Crystal, Space group, Case, Functional, Phonon thermal conductivity κ_ph in grains of size 100 nm [W m-1 K-1]
Sr3HgTe4, I-42m, at 300 K, ML-r²SCAN+rVV10, 0.52
Na2 O6 Po1 Ti1, R3, for T = 300 K, ML-r²SCAN, 2.79
Al1 F3 O1, P4₁, for T = 300 K, ML-r²SCAN+U, 3.82
Cr3 Ga1 Mn2 O8, R3̄m, for T = 300 K, ML-r²SCAN+U, 12.3
As3 O6 Sb1 Se2, P1̄, for T = 300 K, ML-r²SCAN, 1.05
Al1 Li1 Mo4 O8, F4̄3m, for T = 300 K, ML-r²SCAN+U, 10.2
Mn3CuF8, P21/c, at 300 K, ML-r²SCAN+U, 2.34
SrCa2O3, P-3m1, at 300 K, ML-r²SCAN+rVV10, 6.4
CaCl2·4H2O, P-1, at 300 K, ML-r²SCAN+U, 1.56
Si2Te3S, Pmn21, at 300 K, ML-r²SCAN+rVV10, 2.24
NaLaTe4, P4/nbm, at 300 K, ML-r²SCAN+rVV10, 0.98
Ga4 N1 P3, P4̄3m, for T = 300 K, ML-r²SCAN, 15.4
Ag2 Ca1 Fe2 O10 P2, C2/c, for T = 300 K, ML-r²SCAN+U, 1.40
lithium iron arsenate, P3̄m1, for T = 300 K, ML-r²SCAN+U, 2.64
Ag1 Ba7 Cr1 S3 Se12, P2₁, for T = 300 K, ML-r²SCAN, 0.55
Sr3PrMnCrO8, Amm2, at 300 K, ML-r²SCAN+U, 3.84
O4 Pd1 Zr1, P1̄, for T = 300 K, ML-r²SCAN, 6.7
K2CoSe2, Ibam, at 300 K, ML-r²SCAN+rVV10, 1.13
Ac1 Ba1 Mn4 O10 Y2, Amm2, for T = 300 K, ML-r²SCAN+U, 2.30
Ag1 Ce1 Cr1 S4, Imma, for T = 300 K, ML-r²SCAN, 1.85
H3 O1 Ru1, P4₁, for T = 300 K, ML-r²SCAN+U, 7.8
Ag1 O2 Y1, C2/m, for T = 300 K, ML-r²SCAN+U, 6.6
F4 Mg1 Sr1, P2₁/c, for T = 300 K, ML-r²SCAN+U, 1.79
Mg1 Na2 Te2, Ibam, for T = 300 K, ML-r²SCAN, 0.70
Nb2 O10 Te1 Ti1, Fddd, for T = 300 K, ML-r²SCAN, 3.47
Ca3 N6 P3 Sb1, Pm3̄m, for T = 300 K, ML-r²SCAN+rVV10, 2.30
NpP2S6, P42/m, at 300 K, ML-r²SCAN+rVV10, 1.61
CuInW2O8, C2/c, at 300 K, ML-r²SCAN, 2.59
MnAl3Fe2C3O18, P63/mmc, at 300 K, ML-r²SCAN+U, 3.45
Ag1 Nb1 O6 Te1, P3̄1c, for T = 300 K, ML-r²SCAN, 1.89
ScSiBO5, P31, at 300 K, ML-r²SCAN, 3.70
Ca5Fe6O14, P-1, at 300 K, ML-r²SCAN, 2.56